Surrogate-model predictions

ML-predicted DFT-HSE06 gives the K(Zr)–Mo(Zr) center in baddeleyite (zirconium dioxide) (remark: shallow levels aren't counted) a (2+/1+) thermodynamic transition level above the valence band edge of 0.67 eV.
surrogate DFT-HSE06 predicts that the As(Si)–K(C) center in 4H-silicon carbide (remark: shallow levels aren't counted) has a (3+/2+) thermodynamic transition level above the valence band edge of 0.34 eV.
surrogate DFT-HSE06 predicts that the B(Sc)–H(i) center in cubic scandia (space group Ia-3) (remark: shallow levels aren't counted) has a (1+/1-) thermodynamic transition level above the valence band edge of 3.7 eV.
ML-estimated DFT-HSE06 predicts that Fe on Hf's site next to Ge on Hf's site in HfSiO4 (space group I41/amd) (remark: shallow levels aren't counted) has a (1-/2-) thermodynamic transition level above the valence band edge of 4.19 eV.
ML-predicted DFT-HSE06 gives the Ga(i)–Ga(i) center in monoclinic gallium(III) oxide (remark: shallow levels aren't counted) a (6+/4+) thermodynamic transition level above the valence band edge of 2.83 eV.
ML-DFT-HSE06 gives interstitial Be next to interstitial N in wurtzite GaN (space group P63mc) (remark: shallow levels aren't counted) a (2+/1+) thermodynamic transition level above the valence band edge of 0.95 eV.
surrogate DFT-HSE06 predicts that the S(Si)–Sn(Si) center in zinc blende Si0.5Ge0.5 (an ordered alloy) (remark: shallow levels aren't counted) has a (1+/0) thermodynamic transition level above the valence band edge of 0.7 eV.
estimated DFT-HSE06 gives the Hf(Ca)–N(F) center in calcium fluoride (space group Fm-3m) (remark: shallow levels aren't counted) a (1-/2-) thermodynamic transition level above the valence band edge of 9.04 eV.
surrogate DFT-HSE06 predicts that the B(N)–Sc(B) center in h-boron nitride (space group P6_3/mmc) (remark: shallow levels aren't counted) has a (3+/2+) thermodynamic transition level above the valence band edge of 0.34 eV.
surrogate DFT-HSE06 predicts that the Be(Al)–Fe(Al) center in wurtzite aluminum nitride (space group P6_3mc) (remark: shallow levels aren't counted) has a (1+/0) thermodynamic transition level above the valence band edge of 0.27 eV.
ML-DFT-HSE06 gives the Ta(Hf)–Cu(i) center in monoclinic hafnia (space group P2_1/c) (remark: shallow levels aren't counted) a (1+/0) thermodynamic transition level above the valence band edge of 4.68 eV.
ML-predicted DFT-HSE06 predicts that the Mn(Si)–Na(i) center in β-silicon nitride (space group P6_3/m) (remark: shallow levels aren't counted) has a (0/1-) thermodynamic transition level above the valence band edge of 2.63 eV.
ML-DFT-HSE06 gives the Si(Ge)–Zn(Ge) center in tetragonal germania (remark: shallow levels aren't counted) a (0/1-) thermodynamic transition level above the valence band edge of 0.88 eV.
ML-estimated DFT-HSE06 predicts that Cl on O's site next to interstitial N in Si2N2O (space group Cmc21) (remark: shallow levels aren't counted) has a (0/2-) thermodynamic transition level above the valence band edge of 4.13 eV.
ML-predicted DFT-HSE06 gives the Re(Al)–V(O) center in alpha-aluminum oxide (remark: shallow levels aren't counted) a (1-/2-) thermodynamic transition level above the valence band edge of 6.84 eV.
ML-predicted DFT-HSE06 gives the La(In)–Li(In) center in bixbyite indium(III) oxide (remark: shallow levels aren't counted) a (1-/2-) thermodynamic transition level above the valence band edge of 1.53 eV.
ML-DFT-HSE06 predicts that the Ga(O)–Na(i) center in wurtzite zinc(II) oxide (remark: shallow levels aren't counted) has a (2+/0) thermodynamic transition level above the valence band edge of 1.31 eV.
ML-DFT-HSE06 gives Se on O's site next to interstitial N in rutile TiO2 (space group P42/mnm) (remark: shallow levels aren't counted) a (1+/0) thermodynamic transition level above the valence band edge of 1.96 eV.
surrogate DFT-HSE06 predicts that the Hf(Mo)–Sc(Mo) center in molybdenite (molybdenum disulphide) (space group P6_3/mmc) (remark: shallow levels aren't counted) has a (2-/3-) thermodynamic transition level above the valence band edge of 1.16 eV.
ML-predicted DFT-HSE06 predicts that the As(In)–Ge(In) center in zinc blende indium(III) phosphide (space group F-43m) (remark: shallow levels aren't counted) has a (3+/2+) thermodynamic transition level above the valence band edge of 0.32 eV.
ML-estimated DFT-HSE06 predicts that Se on O's site next to interstitial N in HfZrO4 (space group Pc) (an ordered alloy) (remark: shallow levels aren't counted) has a (4+/3+) thermodynamic transition level above the valence band edge of 1.19 eV.
ML-DFT-HSE06 predicts that the O(As)–Ta(Ga) center in zinc blende gallium(III) arsenide (remark: shallow levels aren't counted) has a (0/1-) thermodynamic transition level above the valence band edge of 1.14 eV.
estimated DFT-HSE06 gives the Pd(Si)–N(i) center in diamond cubic silicon (space group Fd-3m) (remark: shallow levels aren't counted) a (1+/0) thermodynamic transition level above the valence band edge of 0.38 eV.
estimated DFT-HSE06 predicts that the Cd(Si)–Zr(Si) center in quartz (silicon dioxide) (space group P3_221) (remark: shallow levels aren't counted) has a (1+/0) thermodynamic transition level above the valence band edge of 0.28 eV.